Machine-learning estimates, not calculations

Within surrogate HSE06, the F_Se-La_Zn pair in zinc-blende ZnSe (remark: shallow levels aren't counted) is found to have a location of ε(+2/0) above the valence band edge of 1.69 eV.
Within estimated HSE06, a nearest-neighbor pair of a F interstitial and P on the O site in alpha-Al2O3 (space group R-3c) (remark: shallow levels aren't counted) is found to have a +6/+4 level relative to the VBM of 0.2 eV.
Within ML-estimated HSE06, C on N's site next to Sn on B's site in c-BN (remark: shallow levels aren't counted) is found to have a +1/0 thermodynamic level below the CBM of 5.21 eV.
A V_Hf vacancy next to a Li interstitial in polar orthorhombic HfO2 was studied in estimated HSE06, where its Fermi-level-dependent binding energy at mid-gap equals 3 eV.
The Al_Y-Cl_O pair in cubic Y2O3 (space group Ia-3) was studied in surrogate HSE06, where its Fermi-level-dependent binding energy at mid-gap equals 1.22 eV.
La migration by the interstitial mechanism in SiGe (space group F-43m) (ordered zinc-blende, charge +3) was studied in surrogate HSE06, where its kinetic barrier to long-range diffusion equals 1.56 eV.
Within ML-predicted HSE06, interstitial Mn paired with a N_i interstitial in hexagonal GaN is found to have a binding energy (positive if they attract) (Mn_i(+1) + N_i(+1) → Mn_i–N_i(+2)) of 1.27 eV.
Within estimated HSE06, Lu at a Si site paired with an extra, interstitial F atom in alpha-quartz SiO2 (space group P3221) is found to have a binding energy (positive if they attract) (Lu_Si(-1) + F_i(0) → Lu_Si–F_i(-1)) of 1.24 eV.